We used a machine-learned model to estimate what the named method would give for every value below; these are not calculations or measurements. Some random noise has been added.

What does ML-predicted HSE give for the E$_b$ (isolated defects minus complex) for neutral defects of a $\mathrm{Sr_{Ga}}$-$\mathrm{O_{N}}$ pair in GaN? 3.9 eV.
Density functional theory with ML-predicted r²SCAN puts the interface segregation energy for bismuth on the Si sublattice at the CoSi/SiGe(110) interface (remark: an idealized interface) at -1.0 eV.
The ML-predicted r²SCAN result for the work of separation after relaxation of the Ru(0001)/HfO2(111) (baddeleyite type) interface after the addition of sulfur impurities at 3.1e14 cm⁻² (remark: not checked against measurements) is 0.26 J m⁻².
Result for arsenic substituting for Si where WGe2 (MoSi2 type) meets Si(001) (remark: an idealized interface), ML-predicted r²SCAN level, minimum segregation energy (interface minus semiconductor interior, at the most favourable site): -0.6 eV.
If ML-predicted HSE is used for the Cr_i defect bound to a vacancy decorated with two Te on adjacent substitutional sites in α-Ge, the resulting interstitial trapping energy (energy before capture minus energy after, neutral charge states throughout) is 1.8 eV.
Evaluating the pairing energy (neutral pair from neutral constituents, positive = bound) for a H_Ge-Na_Ge pair in α-Ge with ML-predicted HSE gives about 1.9 eV.
Our ML-predicted HSE estimate of the binding energy (positive if they attract) (between neutral defects) for the (Cd$_\text{Si}$–Cl$_\text{Si}$) defect complex in diamond cubic Si is 2.1 eV.
Estimated relaxed separation energy per unit area for a layer of Ce(001) on a substrate of anti-CdI2-type Ta2C(01-11) with zirconium impurities at 4.8e14 cm⁻² sandwiched between them (remark: not checked against measurements) (ML-predicted r²SCAN): about 2.6 J m⁻².
We consider the TaGe2 (CrSi2 type)/Si(110) heterointerface hosting an extra chromium atom between lattice sites (remark: an idealized interface), for which the ML-predicted r²SCAN interface segregation energy (lowest-energy interface site minus semiconductor bulk site) is about -1.8 eV.
If you need the work of adhesion (energy per area to part the interface into relaxed surfaces, leaving the impurity where the energy is lower) for the Al(111)/TiSi2(010) (C49 type) junction incorporating an amount of fluorine equivalent to 0.89 ML (remark: not checked against measurements), ML-predicted r²SCAN gives 0.2 J m⁻².
The dopant segregation energy (best interface site relative to the semiconductor interior, negative if the interface is preferred) that ML-predicted r²SCAN assigns to gallium at a site normally held by Si placed at the amorphous HfO2-on-Si(001) interface (remark: an idealized interface; a learned potential made the glass) is -0.08 eV.
Within the ML-predicted HSE approximation, the association energy (neutral pair from neutral constituents, energy cost of separating the pair) for a defect pair of Y at the Sn position and H at the O position (Y_Sn–H_O) in rutile tin dioxide (P42/mnm) takes the value about 1.1 eV.
